Output of a DFT surrogate for known or invented materials.

ML-r2SCAN+rVV10 predicts that Hf$_{6}$Al$_{2}$GeTe$_{6}$Au$_{3}$ (space group Pmm2) has a shear modulus of 38 GPa.
ML-DFT (PBEsol) gives Zr$_{4}$PtAg (space group I422) a shear modulus of 25 GPa.
ML-r2SCAN+rVV10 predicts that ZrScCuSiGePt (space group C2/m) has a shear modulus of 78 GPa.
ML-r2SCAN meta-GGA gives Ag$_{3}$Au$_{2}$In (space group R32) a shear modulus of 22 GPa.
ML-r2SCAN meta-GGA predicts that Sr$_{3}$Y$_{2}$In$_{5}$Sn$_{3}$Pd$_{4}$ (space group Amm2) has a shear modulus of 34 GPa.
ML-r2SCAN meta-GGA gives TaSiTe (space group P4/nmm) a shear modulus of 30 GPa.
ML-r2SCAN meta-GGA predicts that ReRh$_{2}$IrAl$_{6}$ (space group Pbcn) has a shear modulus of 97 GPa.
ML-r2SCAN+rVV10 predicts that 2D layered perovskite Cs$_{3}$Sb$_{2}$I$_{9}$ has a shear modulus of 7 GPa.